A fitted model's guesses.

Crystal, Symmetry, Case, Method, Result
GdOI, No. 152, -, ML-r²SCAN+rVV10, largest phonon frequency in the Brillouin zone 558 cm^-1
Ru₄H₄O₂Bi₂, No. 2, "neutral V_H, μ_H at the H-rich limit", ML-r²SCAN+rVV10, total moment difference (final − initial) 0.03 μ_B
C₁₄H₈Br₆, No. 2, -, ML-r²SCAN + spin-orbit coupling, linear spin-splitting coefficient of the conduction band 0.0000 eV Å
Ga3Zn, P-6m2, -, ML-r2SCAN meta-GGA, wavelength of the reflectance dip 605 nm